| Formula | Symmetry | Theory | Conduction spin splitting coefficient α [eV Å] |
|---|---|---|---|
| Cs₃AcP₂O₈ | P3̄m1, #164 | ML-r2SCAN with spin–orbit coupling | 0.000 |
| YBiHgO4 | C2/m | ML-r2SCAN with spin–orbit coupling | 0.000 |
| CoSbO₄ | Cmmm, #65 | ML-r2SCAN with spin–orbit coupling | 0.000 |
| C6H4F2O2S | P21/c | ML-r2SCAN with spin–orbit coupling | 0.000 |
| C₇H₅I₂O₂Sb | P2₁/m, #11 | ML-r2SCAN with spin–orbit coupling | 0.000 |
| SrCu2HfS4 | I222 | ML-r2SCAN with spin–orbit coupling | 0.298 |
| K2YbMg2Br8 | R-3m | ML-r2SCAN with spin–orbit coupling | 0.000 |
| LiBTe₄ | C2/c, #15 | ML-r2SCAN with spin–orbit coupling | 0.000 |